crystal  symmetry  theory  result
Rb2SrSnCl6  C2/c  ML-r2SCAN+rVV10 shifted to the HSE06 gap  direct absorption coefficient at 589 nm 0 per μm
Fr2BrF  Pmc21  ML-r2SCAN+rVV10  DFT+SOC formation energy -2.4 eV/atom
C30H44N2O4  P-1  ML-r2SCAN+rVV10 and r2SCAN  Fröhlich electron-phonon coupling parameter for holes 4
TaAl9ZnCr2Ir3  I4/mmm  ML-r²SCAN  E_coh 4.9 eV/atom
CrRu3As4  Pm  ML-r²SCAN  Poisson's ratio 0.27
Ba3V2S8  P212121  ML-r2SCAN+SOC  valence-band spin-splitting strength α_v 0.068 eV Å
O2IrGa4Sn2  I4/mmm  ML-r²SCAN  perceptual lightness L* 75
Ti4RuIrGe2  P-6m2  ML-r²SCAN  energy of the lowest-lying plasmon 18 eV